Estimates, from a fitted model

# ML-estimated formation energy [eV/atom]; ML-estimated highest optical phonon frequency [cm^-1]; ML-estimated melting point T_m [K]
MnCu2 is -0.02 248 1300
Ce$_3$Ge$_4$Ag$_4$ (Immm) is -0.57 222 1500
Sr$_4$Al$_3$H$_{17}$ is -0.40 1603 1000
SrH$_4$Br$_2$O$_2$ is -1.5 2601 640
Ho$_5$Sb$_3$ is -1.1 179 2300
Sr2C3 is -0.17 1769 1600
CdCl is -1.0 232 680
MgBr$_2$O$_6$ is -0.62 896 600
Tl$_5$O$_3$ is -0.62 381 790
BaAg$_2$O$_2$ is -1.3 496 1400
Yb$_3$Fe$_5$O$_{12}$ is -2.5 705 1900
Mo$_8$O (Pca2$_1$) is -0.22 428 2200
Au$_2$S$_3$ is 0.00 411 760
HgO$_4$Y$_2$ is -3.0 662 1900
CdHBrO is -1.2 1903 880
Ba2GeH2S5 is -1.3 1505 1000
H$_3$TaO$_4$ is -1.9 2945 870
GdLiF$_4$ is -4.0 464 1200
CuO$_3$ is -0.17 924 590
Sn2HgCl5 is -1.0 267 500
CoHF2 is -1.7 1723 770
AsNO is -0.47 999 850
Mn2.88Co0.12N1.95 is -0.41 653 1600
TbOF is -4.2 495 2400